A fitted model's guesses for known or invented materials (not calculations):

ML-RPBE run on (-111)-oriented IrRh7Ni4 surface (P-1) finished: RPBE-calculated oxygen adsorption energy ΔE_O* = 0.32 eV
ML-DFT-r2SCAN run on Ca3AlP3 (Cmce), (021) surface finished: adsorption energy E_ads of O at the r2SCAN level = -0.38 eV
an ML model of the study of adsorption in HSE06+D4 (starting from r2SCAN's structures) run on (110)-oriented Cu17La2 surface (C2/c) finished: E_ads(O) from HSE06+D4 = -1.62 eV
an ML model of the study of adsorption in HSE06+D4 (starting from r2SCAN's structures) run on (110)-oriented WTa3NS surface (P4mm) finished: E_ads(S) from HSE06+D4 = -3.20 eV
an ML model of the study of adsorption in HSE06+D4 (starting from r2SCAN's structures) run on BaAl2Bi3B4W (I-42m), (100) surface finished: E_ads(H) from HSE06+D4 = -0.65 eV
ML-DFT-r2SCAN run on (20-23)-oriented PbEr2C surface (P6_3/mmc) finished: adsorption energy E_ads of F at the r2SCAN level = -3.15 eV
ML-RPBE run on (121)-oriented LaTbO3 surface (Pnma) finished: E_ads of OH (RPBE) = 0.53 eV
ML-RPBE run on (10-1)-oriented Sn2GaLa4B surface (Cm) finished: RPBE-calculated hydrogen adsorption energy ΔE_H* = -0.63 eV
ML-RPBE run on (10-10)-oriented PtSb surface (P6_3/mmc) finished: RPBE-calculated nitrogen adsorption energy ΔE_N* = 2.14 eV
ML-DFT-r2SCAN run on (100)-oriented Zr25Te48 surface (P2/m) finished: adsorption energy E_ads of F at the r2SCAN level = -1.31 eV
ML-DFT-r2SCAN run on (114)-oriented Mn5Li3Na2N10 surface (Pmmm) finished: adsorption energy E_ads of F at the r2SCAN level = -0.89 eV
ML-DFT-r2SCAN run on (100)-oriented SnBeAg2S4 surface (I-4) finished: adsorption energy E_ads of F at the r2SCAN level = -0.44 eV
ML-RPBE run on BaPd4Sb2 (Cmmm), (332) surface finished: RPBE-calculated hydrogen adsorption energy ΔE_H* = 0.01 eV
an ML model of the study of adsorption in HSE06 (starting from r2SCAN+rVV10's structures) run on (0001)-oriented Sc2SiC surface (P6_3/mmc) finished: HSE06 adsorption energy of H = -1.43 eV
ML-RPBE run on Eu3Dy2Si3 (Fmm2), (010) surface finished: RPBE-calculated hydrogen adsorption energy ΔE_H* = -0.66 eV
an ML model of the study of adsorption in HSE06+D4 (starting from r2SCAN's structures) run on (10-10)-oriented CdO surface (P6_3mc) finished: energy of adsorption of CO from the D4-corrected HSE06 hybrid functional = -0.67 eV
an ML model of the study of adsorption in HSE06+D4 (starting from r2SCAN's structures) run on (311)-oriented PdTb6Se5 surface (C2/m) finished: E_ads(H) from HSE06+D4 = -0.57 eV
an ML model of the study of adsorption in HSE06 (starting from r2SCAN's structures) run on (11-20)-oriented V4AsPN2 surface (P-6m2) finished: HSE06 adsorption energy of H = -0.68 eV
ML-DFT-r2SCAN run on (211)-oriented TiZr2Si2 surface (P4/mbm) finished: adsorption energy E_ads of H at the r2SCAN level = -1.35 eV
ML-RPBE run on (001)-oriented InSi3N5 surface (P2_12_12_1) finished: RPBE-calculated hydrogen adsorption energy ΔE_H* = -0.92 eV
an ML model of the study of adsorption in HSE06+D4 (starting from r2SCAN's structures) run on (102)-oriented TcCu2Si surface (P4/mmm) finished: energy of adsorption of H2O from the D4-corrected HSE06 hybrid functional = -0.69 eV
an ML model of the study of adsorption in HSE06+D4 (starting from r2SCAN's structures) run on (111)-oriented Pt13Te2 surface (P-1) finished: E_ads(S) from HSE06+D4 = -1.69 eV
an ML model of the study of adsorption in HSE06+D4 (starting from r2SCAN's structures) run on (11-26)-oriented Co4Ti3ScSi2C18 surface (R3m) finished: energy of adsorption of CO from the D4-corrected HSE06 hybrid functional = -1.90 eV
ML-RPBE run on (10-10)-oriented Hf9Ge4B surface (P6_3/mmc) finished: RPBE-calculated hydrogen adsorption energy ΔE_H* = -0.96 eV